A fitted model's guesses for materials that may not exist (not first-principles results)

| formula | space group | theory | RPBE adsorption energy of H [eV] |
|---|---|---|---|
| (0001)-oriented MoAl<sub>6</sub>Ga surface | P-6m2, #187 | ML-RPBE | -0.09 |